At the ML-r2SCAN+D3 level, a-S40Si60 (remark: a learned potential made the glass) shows a per-atom formation energy of -0.36 eV per atom.
According to ML-DFT-r2SCAN, Co12Zn6AlO29 [#148] has a shear modulus G of 77 GPa.
At the ML-HSE06 with spin–orbit coupling level, the interface of Zn0.875Cd0.125Se with Zn0.75Mg0.25Se, strained to GaAs (001) (remark: this method failed a lab check) shows a valence band offset of Zn0.875Cd0.125Se with respect to Zn0.75Mg0.25Se of 0.22 eV.
According to ML-TASK, Li3AsO4 [Pmn21] has a predicted bandgap of 6.70 eV.
At the ML-r2SCAN+rVV10 level, the (100) surface of AuSeO3 [P-1] (from the bulk band edges) shows an E_vac − E_VBM of 6.16 eV.
According to ML-r2SCAN+rVV10, a cubic GaP(100)/tetragonal AgLaOS(001) stack (remark: this method failed a lab check) has an interfacial work of separation of 1.72 J/m2.
At the ML-DFT-r2SCAN level, RhNi2Ga3 [#65] shows an ω_p of 5.70 eV.
According to ML-r2SCAN+U, YScV2P2O10 [C2/c] has a conduction-band effective mass of 3.8 mₑ.
At the ML-DFT-r2SCAN level, a-Si0.68Al0.24Ta0.08O1.26N0.44 (remark: a learned potential made the glass) shows a predicted band gap including tail states of 3.04 eV.
At the ML-r2SCAN with HSE06's shift level, a-TiO2-ZnO-Ta2O5 (molar ratio 68.4:26.3:5.3) (remark: a learned potential made the glass; this method failed a lab check) shows a predicted optical band gap (Tauc) of 4.10 eV.
According to ML-DFT-r2SCAN, Sr4Ir3O10 [P21/c] has a shear modulus G of 52 GPa.
According to ML-r2SCAN+rVV10, an ordered Hg0.4Cd0.4Zn0.2Te(100) slab [#5] has a surface energy per unit area of 0.32 J/m2.
At the ML-r2SCAN+D4 level, the (112) surface of WO2F2 [I4/m] shows an E_vac − E_VBM of 9.56 eV.
According to ML-r2SCAN+rVV10 with HSE06 band edges, a hexagonal MnSb(10-10)/hexagonal AlN(10-10) stack (remark: this method failed a lab check) has a barrier height Φ_Bn of 2.78 eV.
According to ML-DFT-r2SCAN, a-Zr66Al25Se9 (remark: a learned potential made the glass) has a total dielectric constant (electronic + ionic) of 17.5.
According to ML-DFT-r2SCAN, HgPd12Sc3 [#123] has a predicted bandgap of 0.00 eV.
According to ML-r2SCAN with hybrid band edges, the amorphous Ca0.6Ta0.4O1.6–Si3Ge interface (remark: a learned potential made the glass; this method failed a lab check) has an electron tunneling barrier of 1.72 eV.
At the ML-r2SCAN with HSE06 band edges level, a vacancy on the Ba sublattice (V_Ba) in PtLu2BaO5 [#127] (growth conditions most conducive to defect formation) (remark: further charges may be stable) shows a defect formation enthalpy with the Fermi energy at midgap of -0.25 eV.
According to ML-r2SCAN+rVV10, the monolayer MoS2/ZrSiTe interface has an energy per unit area to separate the interface into unrelaxed slabs of 0.29 J/m2.
According to ML-DFT-r2SCAN, the (30-2) surface of GaSc2N3 [C2/m] has an E_vac − E_VBM of 4.16 eV.
According to ML-DFT-r2SCAN, AuPd2Ni2 [#123] has a bulk elastic modulus of 178 GPa.
At the ML-DD-r2SCANH with spin-orbit coupling level, NpMg2N3 [#148] shows a predicted bandgap of 2.00 eV.
According to ML-DFT-HSE06, Hf4LaSr2NaO12 [#111] has a predicted bandgap of 5.72 eV.
At the ML-DFT-r2SCAN level, the (010) surface of Ga2Sn2O5 [Cccm] (from the bulk band edges) shows an E_vac − E_VBM of 5.39 eV.